Surrogate-model predictions

With ML-hybrid DFT (HSE06), we obtain for a nearest-neighbor Be_C–Te_Si pair in 4H-silicon carbide a binding energy (positive if they attract) (Be_C(-1) + Te_Si(+2) → Be_C–Te_Si(+1)) of 2.33 eV. With surrogate hybrid DFT (HSE06), we obtain for a nearest-neighbor Hf_Al–Nb_Al pair in sapphire (aluminium oxide) (remark: shallow levels aren't counted) a transition level above valence band (-1/-2) of 7.49 eV. With ML-hybrid DFT (HSE06), we obtain for a nearest-neighbor Sc_Hf–Li_i pair in ferroelectric orthorhombic hafnium dioxide a binding energy (positive if they attract) (Sc_Hf(-1) + Li_i(-1) → Sc_Hf–Li_i(-2)) of 0.1 eV. With surrogate DFT (r2SCAN), we obtain for As_i migration in wurtzite aluminum nitride (charge state +1) a migration barrier of 0.96 eV. Calculations on K migration by the vacancy mechanism in TiN (Fm-3m) (rock-salt, on N's site, paired with a vacancy of N) with ML-DFT (r2SCAN) yield a migration barrier of 3.39 eV. With estimated hybrid DFT (HSE06), we obtain for B on Si's site next to Te on O's site in α-quartz SiO2 (P3221) a binding energy (positive if they attract) (between neutral defects) of 3.08 eV. Calculations on a nearest-neighbor Fe_In–Li_i pair in bixbyite indium sesquioxide with ML-hybrid DFT (HSE06) yield a binding energy (positive if they attract) (between neutral defects) of 0.82 eV. Calculations on Ag on La's site next to interstitial Ni in hexagonal La2O3 (P-3m1) with ML-predicted hybrid DFT (HSE06) (remark: shallow levels aren't counted) yield a transition level above valence band (-1/-2) of 3.22 eV. With estimated hybrid DFT (HSE06), we obtain for a nearest-neighbor C_i–Cu_i pair in sphalerite (zinc(II) sulfide) a binding energy (positive if they attract) (Fermi level at the valence band's top) of -0.92 eV. Calculations on Zr_i migration in zinc-blende gallium(III) phosphide (charge state +1) with ML-predicted DFT (r2SCAN) yield a migration barrier of 1.92 eV. With surrogate hybrid DFT (HSE06), we obtain for a nearest-neighbor Nb_Ga–F_i pair in monoclinic gallia a binding energy (positive if they attract) (Nb_Ga(+2) + F_i(0) → Nb_Ga–F_i(+2)) of 0.26 eV. Calculations on Br_i migration in zinc-blende boron nitride (charge state +3) with ML-predicted DFT (r2SCAN) yield a migration barrier of 3.31 eV. Calculations on a nearest-neighbor N_Sb–W_Ga pair in zinc-blende gallium antimonide with ML-estimated hybrid DFT (HSE06) (remark: shallow levels aren't counted) yield a transition level below conduction band (0/-1) of 0.14 eV. Calculations on a nearest-neighbor Sr_Mg–Ti_Mg pair in B1 magnesia with ML-predicted hybrid DFT (HSE06) (remark: shallow levels aren't counted) yield a transition level above valence band (+1/0) of 4.9 eV. With ML-predicted hybrid DFT (HSE06), we obtain for a nearest-neighbor P_N–Ta_Ga pair in alpha-gallium(III) nitride a binding energy (positive if they attract) (P_N(0) + Ta_Ga(+1) → P_N–Ta_Ga(+1)) of 0.18 eV. Calculations on a nearest-neighbor C_i–Cu_i pair in diamond cubic silicon (Fd-3m) with ML-estimated hybrid DFT (HSE06) yield a binding energy (positive if they attract) (C_i(-1) + Cu_i(+1) → C_i–Cu_i(0)) of 1.38 eV.